These calculated values have been blurred a little, so none is exact

- monoclinic HfO2 (P21/c), first-neighbour pair formed by Lu substituting for Hf and a single Y atom replacing Hf: approximate HSE06 (remark: the host may rearrange around Lu_Hf–Y_Hf(+2); the host may rearrange around Y_Hf(+1)) binding energy when E_F lies at the host's own trapped hole's level 1.46 eV
- wurtzite GaN, hydrogen interstitial beside an As_N substitution: approximate HSE06 binding energy (positive if they attract) (As_N(0) + H_i(-1) → As_N–H_i(-1)) 0.34 eV
- bulk 2H-WSe2, vacancy left by a missing W atom immediately neighbouring Ta on the W sublattice: approximate HSE06 neutral-state association energy 1.33 eV
- 4H-SiC, S on C's site next to interstitial C: approximate HSE06 (remark: S_C–C_i(+2) is lower with its parts further apart) energy of the +2/+1 transition above the valence band top 0.99 eV
- zinc-blende ZnTe, P_Te substitution beside a chlorine atom occupying a tellurium site: approximate HSE06 (remark: the host may rearrange around Cl_Te–P_Te(-2)) 0/-2 level below the conduction band minimum -0.36 eV
- diamond cubic Si (Fd-3m), interstitial H paired with a single Ag atom replacing Si at nearest-neighbour distance: approximate HSE06 E_C − ε(0/-1) 0.35 eV
- α-quartz SiO2, complex of tin substituting for silicon and a fluorine interstitial: approximate HSE06 (remark: Sn_Si–F_i can rearrange into a lower defect) depth of the 0/-1 level below the CBM 6.28 eV
- monoclinic ZrO2 (P21/c), Cl_O-V_Zr complex: approximate HSE06 (remark: Cl_O–v_Zr(+1) can rearrange into a lower defect; the host may rearrange around Cl_O–v_Zr(+1); Cl_O–v_Zr can rearrange into a lower defect; the host may rearrange around v_Zr(0); v_Zr can rearrange into a lower defect) reaction energy gain for Cl_O(+1) + v_Zr(0) → Cl_O–v_Zr(+1) 1.66 eV
- cubic GaAs, complex of the H_i defect and a single S atom replacing As at nearest-neighbour separation: approximate HSE06 E_B (neutral) 1.82 eV
- 2H-AlN, Zr-on-Al substitution in the first coordination shell of a vacancy on the Al sublattice: approximate HSE06 CBM-referenced depth of ε(-1/-2) 2.95 eV